Estimated by a model fitted to DFT

orthorhombic TiSi(001)/orthorhombic Y4C5(110) | ML-predicted r²SCAN+rVV10 | W_sep: 2.77 J m⁻²
Ibam Ti6Ge5(010) on I4/mmm Ba4Sb2O(001) | ML-predicted r²SCAN+rVV10 (remark: this method failed a lab check: work of separation) | W_sep: 0.91 J m⁻²
hexagonal Mg(0001)/β-Co(111) | ML-predicted r²SCAN+rVV10 | W_sep: 2.72 J m⁻²
hexagonal ZnO(11-20)/hexagonal AlN(11-20) | ML-predicted r²SCAN+rVV10 | W_sep: 4.48 J m⁻²